{"compound": "interface of Cd0.6875Zn0.3125Te with Hg0.375Cd0.625S0.3125Te0.6875, coherently strained to (001)-oriented CdTe", "method": "ML-HSE06 + spin-orbit coupling", "remark": "this method failed a lab check", "band offset VBM(Zn0.3125Cd0.6875Te) − VBM(Hg0.375Cd0.625S0.3125Te0.6875) [eV]": -0.05}